Estimated by a model fitted to DFT

ML-estimated r²SCAN+rVV10 predicts that a PdTe(0001)/TiO2(100) [P4_2/mnm] stack (remark: this method failed a lab check: work of separation) has an interfacial work of separation of 0.47 J m-2. ML-estimated r²SCAN+rVV10 predicts that a LaRh2(111)/HoS(100) stack has an interfacial work of separation of 1.75 J m-2. ML-estimated r²SCAN+rVV10 gives the interface between Pt(001) and NbB(111) (CrB structure) (remark: this method has passed no lab check, and failed one on pairs that react) an interfacial work of separation of 5.5 J m-2. ML-estimated r²SCAN+rVV10 gives an In2Ge2O7(010)/rhombohedral Ga2O3(0001) stack an interfacial work of separation of 2.03 J m-2. ML-estimated r²SCAN+rVV10 predicts that a Ni(111)/Hf2Si(211) stack has an interfacial work of separation of 4.36 J m-2. ML-estimated r²SCAN+rVV10 gives a TaIr3(100)/ZrB12(100) stack an interfacial work of separation of 5.55 J m-2. ML-estimated r²SCAN+rVV10 predicts that a MgCu2(111)/YH2(111) stack has an interfacial work of separation of 1.98 J m-2. ML-estimated r²SCAN+rVV10 gives an Ag(110)/NbSb2(20-1) stack an interfacial work of separation of 1.59 J m-2. ML-estimated r²SCAN+rVV10 predicts that the interface between Os(0001) and BN(110) (zinc blende structure) (remark: this method failed its lab check) has an interfacial work of separation of 2.35 J m-2. ML-estimated r²SCAN+rVV10 predicts that a VP(10-10)/ScAl3(100) stack has an interfacial work of separation of 2.44 J m-2. ML-estimated r²SCAN+rVV10 predicts that a K2MgH4(001)/SiS2(010) stack has an interfacial work of separation of 0.18 J m-2. ML-estimated r²SCAN+rVV10 predicts that a NiTe2(0001)/Fe2B(101) stack has an interfacial work of separation of 1.87 J m-2. ML-estimated r²SCAN+rVV10 gives F-43m YNiBi(100) on P42/mnm SnO2(110) an interfacial work of separation of 1.92 J m-2. ML-estimated r²SCAN+rVV10 gives a tetragonal YSi2(001)/LaH2(110) stack an interfacial work of separation of 1.53 J m-2. ML-estimated r²SCAN+rVV10 gives a hexagonal NbN(10-10)/InPS4(100) stack (remark: this method failed a lab check: work of separation) an interfacial work of separation of 0.27 J m-2. ML-estimated r²SCAN+rVV10 gives a NaH(100)/ZnF2(101) stack an interfacial work of separation of 0.77 J m-2.